Surrogate-model predictions

We ran ML-estimated HSE06 hybrid DFT on a lithium–chromium defect pair (Liᵢ–Crᵢ) in diamond cubic Si and found that its binding energy (positive if they attract) (Cr_i(+1) + Li_i(+1) → Cr_i–Li_i(+2)) is -0.17 eV.
We ran estimated HSE06 hybrid DFT on C on N's site next to interstitial Cl in wurtzite AlN in P63mc and found that its binding energy (positive if they attract) (C_N(+1) + Cl_i(+1) → C_N–Cl_i(+2)) is 0.95 eV.
We ran estimated HSE06 hybrid DFT on a vacancy–hafnium defect pair (v_O–Hf_In) in bixbyite In₂O₃ in #206 and found that its binding energy (positive if they attract) (Hf_In(+1) + v_O(+1) + e⁻ → Hf_In–v_O(+1)) is -0.56 eV.
When the complex formed by interstitial vanadium and a strontium-for-hafnium substitution in m-HfO₂ is calculated with ML-predicted HSE06 hybrid DFT, the binding energy (positive if they attract) (Fermi level at the conduction band's bottom) is -0.19 eV.
We ran ML-HSE06 hybrid DFT on a rhenium–barium defect pair (Re_Al–Ba_Al) in zincblende AlAs and found that its binding energy (positive if they attract) (Fermi level at the conduction band's bottom) is 0.04 eV.
We ran estimated HSE06 hybrid DFT on a nitrogen–lanthanum defect pair (N_O–La_Hf) in hafnon (HfSiO₄) and found that its binding energy (positive if they attract) (La_Hf(-1) + N_O(+4) → La_Hf–N_O(+3)) is 1.89 eV.
We ran surrogate HSE06 hybrid DFT on a nickel–yttrium defect pair (Niᵢ–Y_B) in h-BN in #194 and found that its binding energy (positive if they attract) (Fermi level at the conduction band's bottom) is 1.38 eV.
We ran ML-HSE06 hybrid DFT on an yttrium–tellurium defect pair (Y_Al–Te_O) in sapphire (Al₂O₃) and found that its binding energy (positive if they attract) (Te_O(+3) + Y_Al(0) → Te_O–Y_Al(+3)) is 1.01 eV.
When a carbon–scandium defect pair (Cᵢ–Sc_Ga) in wurtzite GaN is calculated with surrogate HSE06 hybrid DFT, the binding energy (positive if they attract) (Sc_Ga(0) + C_i(-1) → Sc_Ga–C_i(-1)) is 0.65 eV.
When an yttrium–hafnium defect pair (Y_Si–Hf_Si) in beta-Si₃N₄ in #176 is calculated with ML-HSE06 hybrid DFT, the binding energy (positive if they attract) (Hf_Si(0) + Y_Si(+1) → Hf_Si–Y_Si(+1)) is 0.39 eV.
When a tantalum–boron defect pair (Ta_Hf–B_Hf) in ordered Hf₀.₅Zr₀.₅O₂ in #7 (an ordered alloy) is calculated with ML-HSE06 hybrid DFT, the binding energy (positive if they attract) (Fermi level at the conduction band's bottom) is -0.64 eV.
We ran estimated HSE06 hybrid DFT on a potassium–fluorine defect pair (Kᵢ–F_N) in sinoite (Si₂N₂O) and found that its binding energy (positive if they attract) (Fermi level at mid-gap) is 0.62 eV.
When a vacancy–carbon defect pair (v_O–C_O) in cuprite (Cu₂O) is calculated with surrogate HSE06 hybrid DFT, the binding energy (positive if they attract) (C_O(0) + v_O(0) → C_O–v_O(0)) is 0.28 eV.
We ran estimated HSE06 hybrid DFT on a strontium–scandium defect pair (Sr_Ga–Sc_Ga) in β-Ga₂O₃ and found that its binding energy (positive if they attract) (between neutral defects) is 0.1 eV.
When an iron–carbon defect pair (Feᵢ–C_Si) in beta-SiC is calculated with estimated HSE06 hybrid DFT, the binding energy (positive if they attract) (C_Si(0) + Fe_i(+1) → C_Si–Fe_i(+1)) is 1.28 eV.
We ran ML-estimated HSE06 hybrid DFT on a molybdenum–arsenic defect pair (Mo_Zn–As_Zn) in wurtzite ZnO and found that its binding energy (positive if they attract) (between neutral defects) is 0.14 eV.
We ran ML-estimated HSE06 hybrid DFT on a hydrogen–tellurium defect pair (Hᵢ–Te_Ge) in diamond-cubic Ge and found that its binding energy (positive if they attract) (between neutral defects) is 1.82 eV.
We ran ML-HSE06 hybrid DFT on an iron–aluminum defect pair (Fe_Ga–Al_In) in InGaZnO₄ in #10 (an ordered alloy) and found that its binding energy (positive if they attract) (Fermi level at the valence band's top) is 0.01 eV.
We ran surrogate HSE06 hybrid DFT on a zirconium–silicon defect pair (Zr_Ge–Si_Ge) in α-quartz GeO₂ in #152 and found that its binding energy (positive if they attract) (Fermi level at the host's own trapped hole's level) is 0.25 eV.
When a nitrogen–aluminum defect pair (N_O–Al_Si) in low quartz (SiO₂) is calculated with ML-HSE06 hybrid DFT, the binding energy (positive if they attract) (Fermi level at the conduction band's bottom) is -1.78 eV.
We ran ML-estimated HSE06 hybrid DFT on a sulfur–gallium defect pair (S_O–Ga_Zr) in monoclinic ZrO₂ and found that its binding energy (positive if they attract) (Ga_Zr(-1) + S_O(+6) → Ga_Zr–S_O(+5)) is 2.98 eV.
We ran ML-predicted HSE06 hybrid DFT on a zinc–gallium defect pair (Zn_Sr–Ga_Ti) in antiferrodistortive SrTiO₃ and found that its binding energy (positive if they attract) (Ga_Ti(0) + Zn_Sr(+1) → Ga_Ti–Zn_Sr(+1)) is 0.31 eV.
When a sodium–boron defect pair (Naᵢ–B_La) in hexagonal La₂O₃ in #164 is calculated with ML-predicted HSE06 hybrid DFT, the binding energy (positive if they attract) (between neutral defects) is 1.16 eV.
When an iron–zinc defect pair (Feᵢ–Zn_Y) in bixbyite Y₂O₃ is calculated with surrogate HSE06 hybrid DFT, the binding energy (positive if they attract) (Zn_Y(-1) + Fe_i(0) → Zn_Y–Fe_i(-1)) is 0.68 eV.